Machine-learning estimates, not calculations

2H-WSe2, one F atom in an interstitial position with Cl at a site normally held by Se as its nearest neighbour | estimated HSE06 | binding energy (positive if they attract) (Fermi level at the valence band's top): 0.7 eV
c-Si, nearest-neighbor pair of a Li_i interstitial and substitutional P on the Si sublattice | estimated HSE06 | neutral complex dissociation energy: -0.01 eV
α-quartz SiO2, gallium atom occupying a silicon site paired with substitutional tin on the silicon sublattice | surrogate HSE06 | defect-pair binding energy for Ga_Si(0) + Sn_Si(0) → Ga_Si–Sn_Si(0): 0.15 eV
zinc-blende GaAs (F-43m), Sr on Ga's site next to Te on As's site | ML-predicted HSE06 | binding energy (positive if they attract) (Sr_Ga(-1) + Te_As(+1) → Sr_Ga–Te_As(0)): 0.43 eV
4H-SiC (P63mc), Si replacing a C atom beside substitutional Lu on the Si sublattice | estimated HSE06 (remark: shallow levels aren't counted) | transition level above valence band (+4/+3): 0.18 eV
beta-Si3N4, nearest-neighbor pair of substitutional C on the Si sublattice and C at a Si site | ML-predicted HSE06 (remark: shallow levels aren't counted) | ε(+2/+1) referenced to the valence band edge: 0.05 eV
SnO2 (P42/mnm), interstitial Sb diffusion, rutile, charge +1 | ML-predicted r2SCAN | kinetic barrier to long-range diffusion: 0.84 eV
wurtzite GaN, C_N-Sr_Ga pair | estimated HSE06 | binding energy for C_N(+3) + Sr_Ga(+1) → C_N–Sr_Ga(+4): 3.05 eV
SrTiO3 (I4/mcm), interstitial F diffusion, tetragonal, charge -1 | ML-estimated HSE06 | rate-limiting migration barrier: 1.01 eV
ZnTe (F-43m), Si migration by the interstitial mechanism, zinc-blende, charge 0 | ML-HSE06 | energy barrier for diffusion (excluding formation): 0.59 eV
wurtzite ZnO, nearest-neighbor pair of a F interstitial and the Zn vacancy | ML-predicted HSE06 | reaction energy gain for v_Zn(+1) + F_i(0) → v_Zn–F_i(+1): 2.07 eV
Hf0.5Zr0.5O2 in hafnia's polar orthorhombic form, with Hf and Zr in alternate (001) planes, Na_Zr substitutional defect in the first coordination shell of W on the Hf sublattice | surrogate HSE06 | binding energy of the -3 complex: 0.18 eV
wurtzite AlN (P63mc), Fe on Al's site next to S on N's site | surrogate HSE06 | Fermi-level-dependent binding energy at mid-gap: 0.6 eV
fluorite CeO2, As on O's site next to Nb on Ce's site | estimated HSE06 | binding energy at E_F = mid-gap: 1.17 eV
wurtzite BeO, interstitial C atom and Li at an interstitial site on neighbouring sites | estimated HSE06 (remark: shallow levels aren't counted) | (+3/+2) level measured from the valence band maximum: 2.54 eV
polar orthorhombic HfO2 (Pca21), Mo on Hf's site next to Y on Hf's site | ML-predicted HSE06 | binding energy with pair and constituents neutral: 2.88 eV
CuAu-I ordered InGaAs2 (P-4m2), interstitial Mn atom directly beside a single Cl interstitial, an ordered alloy | ML-estimated HSE06 | energy released by the reaction Cl_i(-1) + Mn_i(+1) → Cl_i–Mn_i(0): 0.88 eV
rhombohedral YOF, interstitial Zr with charge +2 | surrogate HSE06 | activation energy for migration: 1.85 eV
CdTe (F-43m), manganese migration by the vacancy mechanism, zinc-blende, on Cd's site, paired with a vacancy of Cd, charge +3 | ML-predicted r2SCAN | long-range migration barrier: 1.83 eV
hafnon, HfSiO4, K_Si-Lu_Hf pair | ML-estimated HSE06 | stabilization energy of the pair in K_Si(0) + Lu_Hf(-1) → K_Si–Lu_Hf(-1): 0.41 eV
ordered zinc-blende Si0.5Ge0.5 (No. 216), interstitial vanadium diffusion, charge state +1 | ML-estimated DFT (r2SCAN) | migration barrier: 1.11 eV
rhombohedral LaAlO3, single Re atom replacing Al adjacent to W on the La sublattice | ML-estimated HSE06 (remark: shallow levels aren't counted) | ε(0/-1) above the valence band maximum: 4.37 eV
zircon, ZrSiO4, nearest-neighbour configuration of the W-on-Si substitution and C at a site normally held by O | estimated HSE06 | binding energy with pair and constituents neutral: 3.87 eV
bulk hexagonal BN, Nb_B-Ni_i pair | ML-HSE06 | binding energy evaluated at the conduction band's bottom: 1.73 eV
monoclinic ZrO2, Ba_Zr-In_Zr pair | estimated HSE06 (remark: shallow levels aren't counted) | ε(0/-1) − E_V: 0.83 eV
diamond-cubic Ge (Fd-3m), Ni at an interstitial site and Al on the Ge sublattice on neighbouring sites | ML-predicted HSE06 | binding energy of the pair in charge state 0: 0.46 eV
cubic Y2O3, nearest-neighbor pair of substitutional phosphorus on the yttrium sublattice and substitutional boron on the yttrium sublattice | surrogate HSE06 | reaction energy gain for B_Y(-1) + P_Y(-2) → B_Y–P_Y(-3): 1.16 eV
zinc-blende InP, S at a P site next to a C_i interstitial | estimated HSE06 (remark: shallow levels aren't counted) | thermodynamic charge transition level (+1/0) from the valence band: 0.84 eV
cubic Sc2O3, nearest-neighbour pair of interstitial Cr and Re at a site normally held by Sc | ML-estimated HSE06 | binding energy (Fermi level at mid-gap): 0.19 eV
C (Fd-3m), Pt-on-C substitution as a nearest neighbour of the Ge-on-C substitution | ML-predicted HSE06 | binding energy (positive if they attract) (between neutral defects): -0.22 eV
rock-salt MgO, complex of a single C interstitial and Fe at an interstitial site at nearest-neighbour separation | surrogate HSE06 (remark: shallow levels aren't counted) | position of the +2/+1 level above the VBM: 3.02 eV
fluorite CaF2, Ga_int in charge state -1 | ML-estimated r2SCAN | hopping barrier for long-range diffusion: 0.77 eV